Estimates for ideal, clean interfaces

| Crystal | Functional | Remark | Result |
|---|---|---|---|
| cubic CoAl (110)/fcc Ni (100) | ML-estimated r²SCAN+rVV10 | - | work of separation (WoS) 4.51 J m-2 |
| W (110) deposited on HfO<sub>2</sub> (100) (polar orthorhombic hafnia type) | ML-estimated r²SCAN+rVV10 | this method failed a lab check: a work of adhesion's change between two substrates | interfacial cleavage energy 2.15 J m-2 |
| fcc Ni (110)/zircon-type CaCrO<sub>4</sub> (101) | ML-estimated r²SCAN+rVV10 | this method failed a lab check: work of separation | work of separation (WoS) 1.62 J m-2 |
| tetragonal Ta<sub>2</sub>Ni (211)/hexagonal Ti (10-11) | ML-estimated r²SCAN+rVV10 | - | work of separation (WoS) 4.6 J m-2 |